1. Ca2ScNbO6 (P-1): ML-r2SCAN+U predicted bandgap energy 3.73 eV
2. triclinic Be6H14C6S5I4 (P-1, No. 2): ML-HSE06 predicted bandgap energy 4.09 eV